Machine-learning estimates, not calculations

compound; functional; remark; ideal work of separation [J m⁻²]
Y₂SiO₅(20-1) covered by PtGe₂(101); estimated r2SCAN+rVV10; this method failed a lab check: work of separation; 1.03
SrCl₂(111) covered by Li(110); estimated r2SCAN+rVV10; this method failed a lab check: work of separation; 0.31
TmTl(100) covered by Hf(0001); estimated r2SCAN+rVV10; -; 3
Pm-3m ZrRh3(100) on Fd-3m ZrMo2(111); estimated r2SCAN+rVV10; -; 5.53
CaCd₂P₂(10-11) covered by BaZrN₂(001); estimated r2SCAN+rVV10; -; 0.95
Cu₂CdSiTe₄(001) covered by Rb₂Te(110); estimated r2SCAN+rVV10; -; 0.39
P4/mbm V3B2(100) on Pnna SnWO4(010); estimated r2SCAN+rVV10; this method failed a lab check: work of separation; 2.58
OsSb₂(010) covered by W₂B(001); estimated r2SCAN+rVV10; this method failed a lab check: work of separation; 3.45
Pnnm Zr2Se(100) on Cmcm ZrGe2(010); estimated r2SCAN+rVV10; -; 2.43
Fm-3m Pd(100) on P6/mmm YbSi2(11-20); estimated r2SCAN+rVV10; -; 3.7
PtS(100) covered by FePd(101); estimated r2SCAN+rVV10; this method failed a lab check: work of separation; 2.26
Ba₂NF(0001) covered by MgCu₂(110); estimated r2SCAN+rVV10; this method failed a lab check: work of separation; 1.02
Pt(001) on MgSiN2(100) (β-NaFeO2 structure); estimated r2SCAN+rVV10; this method failed its lab check; 2.51
CuZn(110) bonded to Ca-ended CaTiO₃(010) (orthorhombic perovskite structure); estimated r2SCAN+rVV10; this method failed a lab check: a work of adhesion's change between two substrates; 0.86
As₂S₃(010) covered by V₃B₂(110); estimated r2SCAN+rVV10; this method failed a lab check: work of separation; 3.86
Co(0001) bonded to Li₃PO₄(010) (lithiophosphate structure); estimated r2SCAN+rVV10; this method failed a lab check: a work of adhesion's change between two substrates; 0.69